Task: estimate the ML-r2SCAN+rVV10 result for melt-quenched amorphous lanthanum-tellurium (62 at.% La and 38 at.% Te) (remark: a learned potential made the glass).
Answer: E-modulus 41 GPa

Q: What does ML-r2SCAN+rVV10 give for amorphous Ge37Sb16Te47 (remark: a learned potential made the glass)?
A: The E-modulus is 28 GPa.

Task: estimate the ML-r2SCAN+rVV10 result for melt-quenched amorphous zinc-tellurium-selenium (55 at.% Zn, 16 at.% Te and 29 at.% Se) (remark: a learned potential made the glass).
Answer: E-modulus 44 GPa

Q: What does ML-r2SCAN+rVV10 give for amorphous Hf73Nb27 oxide (remark: a learned potential made the glass)?
A: The E-modulus is 129 GPa.

Task: estimate the ML-r2SCAN+rVV10 result for melt-quenched amorphous Ge-Si-Nb-O (cation ratio Ge:Si:Nb = 57:24:19) (remark: a learned potential made the glass).
Answer: E-modulus 49 GPa

Task: estimate the ML-r2SCAN+rVV10 result for amorphous Si51W39B10 at 2.596 g/cm³ (remark: a learned potential made the glass).
Answer: E-modulus 218 GPa

Task: estimate the ML-r2SCAN+rVV10 result for melt-quenched amorphous Si$_{28.6}$Mg$_{9.5}$O$_{51.9}$N$_{9.9}$ (remark: a learned potential made the glass).
Answer: E-modulus 100 GPa

Q: What does ML-r2SCAN give for amorphous Ti33Al67 (remark: a learned potential made the glass; the modulus is about 15% above a fully relaxed glass's)?
A: The E-modulus is 122 GPa.

Task: estimate the ML-r2SCAN result for amorphous cobalt-iron-niobium-tantalum (65 at.% Co, 17 at.% Fe, 14 at.% Nb and 4 at.% Ta) (remark: a learned potential made the glass; the modulus is about 15% above a fully relaxed glass's).
Answer: E-modulus 159 GPa

Q: What does ML-r2SCAN+rVV10 give for amorphous Al80Si11Sr9 oxide (remark: a learned potential made the glass)?
A: The E-modulus is 125 GPa.

Task: estimate the ML-r2SCAN result for amorphous iron-tantalum-niobium (72 at.% Fe, 18 at.% Ta and 10 at.% Nb) (remark: a learned potential made the glass; the modulus is about 15% above a fully relaxed glass's).
Answer: E-modulus 145 GPa

Task: estimate the ML-r2SCAN+rVV10 result for amorphous Sb34As12S54 (remark: a learned potential made the glass).
Answer: E-modulus 19 GPa

Q: What does ML-r2SCAN+rVV10 give for melt-quenched amorphous arsenic-antimony-tellurium-selenium (37 at.% As, 25 at.% Sb, 28 at.% Te and 10 at.% Se) (remark: a learned potential made the glass)?
A: The E-modulus is 23 GPa.

Task: estimate the ML-r2SCAN+rVV10 result for melt-quenched amorphous Si$_{20.4}$Hf$_{15.4}$O$_{49.4}$N$_{14.8}$ (remark: a learned potential made the glass).
Answer: E-modulus 118 GPa

Q: What does ML-r2SCAN+rVV10 give for melt-quenched amorphous silicon-antimony-selenium (8 at.% Si, 34 at.% Sb and 58 at.% Se) (remark: a learned potential made the glass)?
A: The E-modulus is 17 GPa.

Q: What does ML-r2SCAN+rVV10 give for amorphous Zr48Sc30Al22 oxide (remark: a learned potential made the glass)?
A: The E-modulus is 142 GPa.